# Output of a DFT surrogate for known or invented materials

Compound  Space group  Case  Functional  Remark  Result
Sr2S12HI  P-6m2  -  ML-r²SCAN  -  formation energy -0.6 eV per atom
KLiGeO3  Pna2_1, orthorhombic  -  ML-r²SCAN  -  static dielectric constant 8
Al0.875Ga0.125P/AlAs0.875P0.125 on GaAs(001)  -  -  ML-HSE06 + spin-orbit coupling  this method failed a lab check  hole barrier from the first layer into the second -0.2 eV
Be3GeAs2Te2  P-4m2, tetragonal  As vacancy, in the growth that favours it most  ML-r2SCAN+rVV10 with HSE06 band edges  further charges may be stable  formation energy with Fermi level in mid gap 2.5 eV
a-Al2O3/largely disordered LuNb interface, interfacial oxygen 2 nm⁻²  -  -  ML-r²SCAN  a learned potential made the glass  unrelaxed work of separation 4.1 J/m²
K3Ag2BiCl2O7  P21/m  -  ML-HSE  -  electronic permittivity 3.4
CdTe/Mg0.3125Hg0.6875Te, strained to CdTe (110)  -  -  ML-HSE06 + spin-orbit coupling  this method failed a lab check  electron barrier from the first layer into the second -0.6 eV
C2H6CsNO4S2(011) surface  P2_1/c, monoclinic  -  ML-r2SCAN+rVV10  -  ionization energy 6.2 eV
Mo  Im-3m  dilute Ag solute  ML-r²SCAN  -  heat of solution from its element 2.0 eV
interface between AgMg (110) and LiAlO2 (100)  -  -  ML-r2SCAN+rVV10 with HSE06 band edges  -  electron barrier 1.8 eV
Ba3Mg2Al5Cu3Pt5Au2  R3m, rhombohedral  -  ML-r²SCAN  -  shear modulus 26 GPa
Ti2Ir6Rh5Au10  C2/m  (100) surface  ML-r²SCAN  -  work function 5.0 eV